Machine-learned estimates follow: all values approximate what the named method would give, and none is a calculation or measurement. Some random noise has been added.

Entry for the aluminum-oxygen pair (Al_i–O_i) in MgO (magnesia): ML-predicted HSE06 hybrid DFT binding energy of the complex (neutral pair from neutral constituents, > 0 is attractive) = 7.13 eV.
Within ML-predicted HSE06 hybrid DFT, the association energy (neutral defects, positive means attraction) for Mg_Ge-Sb_O in quartz-type germanium(IV) oxide comes to 5.5 eV.
In this work, the pair binding energy for neutral pair from neutral constituents (energy released on pairing) for Nb(i)-Au(Si) in diamond cubic Si at the ML-predicted HSE06 hybrid DFT level is 1.71 eV.
We report the ML-predicted HSE06 hybrid DFT binding energy of the added interstitial for an interstitial Ru atom bound to a dopant-vacancy complex of composition Sn4V in Si (silicon) (remark: all defects neutral) as 2.3 eV.
If you need the pair binding strength (energy by which the neutral pair lies below its separate neutral constituents) for one Hf atom adsorbed on the sheet immediately neighbouring an added Hf atom on top of the layer in MoSe2 monolayer, ML-predicted HSE06 hybrid DFT gives about 1.6 eV.
The ML-predicted r2SCAN meta-GGA result for the interfacial dopant segregation energy of the amorphous Ti0.8B0.2O1.63N0.18/SiGe(001) interface with Mn at an interstitial site (remark: an idealized interface; a learned potential made the glass) is -0.2 eV.
According to ML-predicted HSE06 hybrid DFT, the interstitial binding energy (relative to the existing neutral cluster and a distant neutral interstitial, positive if bound) for the dopant-decorated vacancy CV in diamond cubic Si (Fd-3m) with an extra B atom between lattice sites attached equals about 6.4 eV.
